Approximate values: calculated results with some random noise added.

With approximate hybrid DFT (HSE06), the binding energy (positive if they attract) (between neutral defects) for a Ge_Ga-C_O pair in beta-gallium oxide (C2/m) is 1.6 eV.
Estimated binding energy (positive if they attract) (Al_Si(-1) + N_Si(0) → Al_Si–N_Si(-1)) for a N_Si-Al_Si pair in c-silicon (approximate DFT (r2SCAN)): 0.65 eV.
The predicted free energy of segregation to grain boundaries for Cu in Ti at 450 K, using approximate DFT (r2SCAN), is -0.3 eV.
Our approximate HSE06+SOC estimate of the electron barrier from the first layer into the second for the interface of AlAs1−xPx (x = 0.6875) with Al0.3125Ga0.6875As0.625P0.375, strained to GaAs (001) is about 0.30 eV.
In the case of a TiIr3/SiGe(100) Schottky contact (remark: this method failed its lab check), the hole barrier from approximate r2SCAN with HSE06 band edges is 0.1 eV.
Here the migration barrier (in all three dimensions) for tantalum-vacancy-assisted migration of tantalum-site molybdenum in rock salt tantalum carbide (remark: The lowest form has the vacancy as far from the guest as the definition allows, so they may repel, and be kept together only by the definition) is given by approximate DFT (r2SCAN) as about 4.5 eV.
This section concerns F on O's site next to a vacancy of Hf in monoclinic HfO2 (P21/c) (remark: the host may rearrange around F_O–v_Hf(0); the host may rearrange around v_Hf(0)), whose binding energy (positive if they attract) (between neutral defects) in approximate hybrid DFT (HSE06) is 4.59 eV.
Using approximate r2SCAN+rVV10, we find that the unrelaxed work of separation for single-layer PtTe2 on a 1T-TaSe2 electrode is 0.36 J/m².
Approximate hybrid DFT (HSE06) | oxygen-vacancy-assisted migration of oxygen-site sulfur in corundum alumina (q = 0) (remark: At the highest saddle the closed shell isn't the lowest electronic state) | top of the highest hop in which the guest moves | 5.1 eV
We consider a Σ5(210) grain boundary in Rh with O in hole 1, for which the approximate LDA (VASP, on a learned potential's structure) segregation energy per defect is about -1.33 eV.
The transition level above valence band (0/-1) obtained with approximate PBE0 for an Y_Zr-Ti_Hf pair in HfZrO4 (HZO) (Pc, ordered alloy) is 0.8 eV.
Evaluating the transition level above valence band (+1/0) for C_N in w-aluminum nitride with approximate hybrid DFT (HSE06) gives about 1.03 eV.
For a system consisting of Zn migration by the vacancy mechanism in Rh (Fm-3m, fcc, on Rh's site, paired with a vacancy of Rh), the approximate DFT (r2SCAN) solute-vacancy binding energy (positive if they attract) is about 0.0 eV.
